monoclinic MnSn(MoO4)2 [P21/m] was studied in ML-r2SCAN+U and HSE06, where its static dielectric constant equals 15.3. monoclinic Sr3IO7 [Cm] was studied in ML-DFT (r2SCAN), where its static dielectric constant equals 11.3. tetragonal LiAl3As2Te2 [P-4m2] was studied in ML-DFT (r2SCAN), where its static dielectric constant equals 8.9. monoclinic La2Hf2SiO9 [C2/c] was studied in ML-DFT (r2SCAN), where its static dielectric constant equals 20.2. triclinic NaTaP2O5F6 [P-1] was studied in ML-r2SCANh, where its static dielectric constant equals 4.76. orthorhombic Ba4TiRuO8 [Cmmm] was studied in ML-r2SCAN+U and HSE06, where its static dielectric constant equals 25.0. Within ML-r2SCAN0, rhombohedral AuScO [R-3m] is found to have a static dielectric constant of 22.0. orthorhombic KSrH3 [Pnma] was studied in ML-DFT (r2SCAN), where its static dielectric constant equals 8.2.